formula	space group	functional	result
FrAu3S2	P-3m1	ML-r2SCAN	optical dielectric constant calculated with r2SCAN 5.3
CdMg2Se3	Cmc21	ML-r2SCAN	optical dielectric constant calculated with r2SCAN 4.8
Bi5In5S9Te6	P31	ML-HSE06	electronic part of the relative permittivity (ε_el) 10
Mn3Bi5S6Br3Cl6	Pmc21	ML-r²SCAN and r²SCAN+rVV10	electronic part of the relative permittivity (ε_el) 6.3
SrAl2GeO6	C2/m	ML-r2SCAN	electronic part of the relative permittivity (ε_el) 3.0
O4SnSr3	P21/m	ML-HSE06	electronic part of the relative permittivity (ε_el) 4.0
AgBr3KRb	R-3c	ML-r2SCAN	optical dielectric constant calculated with r2SCAN 2.8
Fe2O5Sr2	P21/m	ML-r2SCAN	electronic part of the relative permittivity (ε_el) 4.6
LiRuF6	R-3	ML-r²SCAN and HSE06	electronic part of the relative permittivity (ε_el) 2.5
CuInS4Si	I-4	ML-r2SCAN	optical dielectric constant calculated with r2SCAN 6.2
S8Sb4Si	F-43m	ML-HSE06	electronic part of the relative permittivity (ε_el) 8
InLa2S6Sc	P21/c	ML-r2SCAN	electronic part of the relative permittivity (ε_el) 7.2
LuS2	Immm	ML-r2SCAN	electronic part of the relative permittivity (ε_el) 6.0
Cs4O3Rb12S12Te9	Pnma	ML-r2SCAN	optical dielectric constant calculated with r2SCAN 4.0
In2Li2O10SeTe	P212121	ML-HSE06	electronic part of the relative permittivity (ε_el) 3.3
BiCuF6	P63/mmc	ML-HSE06	electronic part of the relative permittivity (ε_el) 3.7
NiVSi2O6	C2/c	ML-HSE06	electronic part of the relative permittivity (ε_el) 3.3
BCa3N3	P4/mmm	ML-HSE06	electronic part of the relative permittivity (ε_el) 4.7
C2N4Zr	Pnnm	ML-r2SCAN	optical dielectric constant calculated with r2SCAN 4.4
Ba3Ga2Na2O10Sr2	P3m1	ML-r²SCAN+U and HSE06	electronic part of the relative permittivity (ε_el) 3.2
Li3Nb3CrO12	R3	ML-r2SCAN	optical dielectric constant calculated with r2SCAN 5.4
Gd9Y3Ti4Ge2O30	P21/m	ML-HSE06, on the structure from r²SCAN	optical dielectric constant ε_∞ calculated with HSE06 4.2
Fe2Se3	Cmc21	ML-r2SCAN	electronic part of the relative permittivity (ε_el) 10
B2GaO6Sc	Pmn21	ML-r²SCAN and r²SCAN+rVV10	electronic part of the relative permittivity (ε_el) 3.6
Ga2Ge2S7	C2/m	ML-r2SCAN	optical dielectric constant calculated with r2SCAN 5.8
double perovskite Ba2MoO6Zn	-	ML-HSE06	electronic part of the relative permittivity (ε_el) 4.7
B8Li3O5Pt	P2/c	ML-HSE06	electronic part of the relative permittivity (ε_el) 4.9
Cs2Na2IrO4	C2/m	ML-HSE06	electronic part of the relative permittivity (ε_el) 3.5
Zr2SiO6	P-1	ML-HSE06	electronic part of the relative permittivity (ε_el) 3.7
FMnSbSr	P4/nmm	ML-PBEsol+U	electronic part of the relative permittivity (ε_el) 8
AgInTe3Zn	Cc	ML-r²SCAN+rVV10 and PBEsol+U	electronic part of the relative permittivity (ε_el) 10
Ba2Bi2O7	Imma	ML-HSE06	electronic part of the relative permittivity (ε_el) 4.6